Machine-learning estimates, not calculations

| Formula | Space group | System | Theory | Remark | Result |
|---|---|---|---|---|---|
| 4H-silicon carbide | P6$_{3}$mc | C-site vacancy paired with a Pt substitutional on C | surrogate HSE06 | shallow levels aren't counted | ε(3+/2+) − E$_{v}$ 0.36 eV |
| monoclinic zirconium dioxide | P2$_{1}$/c | N interstitial paired with the H interstitial | ML-HSE06 | - | complex binding energy for (H$_{i}$-N$_{i}$)[3+] from H$_{i}$[1+] + N$_{i}$[2+] (energy cost of separating the pair) -0.1 eV |